Formula; Symmetry; System; Method; Cutoff frequency for 50% of the phonon heat transport [cm⁻¹]
BaGeAs2; I-42d; temperature: 300 K; ML-r²SCAN+rVV10; 37
CaSnSe2; R-3m; temperature: 300 K; ML-r²SCAN+rVV10; 56
Sr3Ca9Bi4S4; Pm-3m; temperature: 300 K; ML-r2SCAN; 40
Cu3GeS2F6; C2; temperature: 300 K; ML-r²SCAN+U; 39
LaAuTeS; P21/c; temperature: 300 K; ML-r2SCAN; 28
TmBi2S4I; P-3m1; temperature: 300 K; ML-r2SCAN; 41
Sr3NiO4; R-3c; temperature: 300 K; ML-r²SCAN+U; 63
AgOsTeO6; P-1; at 300 K; ML-r2SCAN; 50
Na14Mg2O9; P-3; temperature: 300 K; ML-r²SCAN+U; 60
CuGeSe3; C2/m; temperature: 300 K; ML-r²SCAN+rVV10; 46
Cs6Li3Sc12VO25; P-1; temperature: 300 K; ML-r2SCAN; 53
KNaGdNbO5; P4/nmm; at 300 K; ML-r2SCAN; 47
Sr2Mo3O8; P3m1; at 300 K; ML-r²SCAN+U; 56
NiPtF6; R-3; temperature: 300 K; ML-r²SCAN+U; 61
TaMoO3; Pnma; at 300 K; ML-r²SCAN+U; 65
Lu2Se2S; Immm; at 300 K; ML-r²SCAN+rVV10; 45